Estimates for ideal, clean interfaces

Task: estimate the ML-predicted r2SCAN+rVV10 result for Cmce Ba2PdF6(100) on P4/nmm TmOI(001).
Answer: interfacial work of separation 0.17 J/m2